Estimated by a model fitted to DFT

According to ML-HSE06, Sr atom at an interstitial site in the +2 charge state in GaP (zinc-blende) has a long-range migration barrier of 1.48 eV.
According to estimated HSE06, chlorine migration by the interstitial mechanism in Y2O3 (space group Ia-3) (bixbyite, charge +1) has a migration barrier of 1.77 eV.
According to ML-estimated r2SCAN, the Br_As–V_As complex with charge -1 in zinc-blende AlAs has a migration enthalpy of 2.8 eV.
According to estimated HSE06, mobile interstitial S carrying total charge -2 in SiC (space group P63mc) (4H) has a migration barrier of 1.61 eV.
According to ML-predicted r2SCAN, mobile interstitial Co in charge state +1 in ZnTe (space group F-43m) (zinc-blende) has an energy barrier for diffusion (excluding formation) of 0.43 eV.
At the ML-predicted r2SCAN level, the Hf_Ca–V_Ca complex, q = 0 in CaF2 (space group Fm-3m) (fluorite-type) shows a diffusion barrier of 3.01 eV.
According to ML-predicted r2SCAN, interstitially diffusing He in the 0 charge state in CdTe (space group F-43m) (zinc-blende) has a migration barrier of 0.56 eV.
At the ML-estimated HSE06 level, W interstitial in the +1 charge state in rutile GeO2 shows a migration enthalpy of 1.89 eV.
At the surrogate HSE06 level, interstitial Sb atoms with charge +5 in Sc2O3 (space group Ia-3) (bixbyite) shows a long-range migration barrier of 2.51 eV.
At the ML-predicted r2SCAN level, C interstitial, q = +2 in SiO2 (α-quartz) shows a long-range migration barrier of 1.62 eV.
According to ML-HSE06, S on interstitial sites [+2] in Al2O3 (space group C2/m) (θ-phase) has a diffusion barrier of 0.73 eV.
According to estimated r2SCAN, the Fe interstitial [+1] in WSe2 (bulk 2H) has a migration barrier of 0.69 eV.
According to ML-predicted HSE06, interstitially diffusing Fe with charge +1 in polar orthorhombic HfO2 has a kinetic barrier to long-range diffusion of 2.3 eV.
According to ML-estimated HSE06, Te hopping via vacancies in Ge (space group Fd-3m) (diamond-cubic, on Ge's site, paired with a vacancy of Ge, charge 0) has an activation energy for migration of 1.2 eV.
According to ML-estimated HSE06, Ta_Ti with a neighbouring V_Ti in charge state -3 in TiO2 (anatase) has a migration barrier of 2.87 eV.
At the surrogate r2SCAN level, interstitial In atoms carrying total charge +3 in rhombohedral LiTaO3 shows an energy barrier for diffusion (excluding formation) of 2.39 eV.